# Learned estimates of DFT results for materials that may not exist

Calculations on AcYTaBiO8 (space group C2) with ML-r²SCAN yield a mean electron effective mass of 0.82 m_e. Calculations on the interface between ErGa2 and β-Ga2O3(100) with ML-r²SCAN yield an interface energy of -1.75 J/m². With ML-r²SCAN+rVV10 with HSE06 band edges, we obtain for cubic Ar(110)/orthorhombic Ca3SiO(100) a valence offset (film less substrate) of -7.25 eV. Calculations on Co on Pb's site in Pb2Ta2O7 (space group Cmmm) with ML-HSE06 (remark: further charges may be stable) yield a transition level above valence band (+1/0) of 0.73 eV.